1. GeBr2 in bilayer form: ML-r2SCAN+rVV10 (remark: this method failed a lab check) work of separation 0.21 J/m²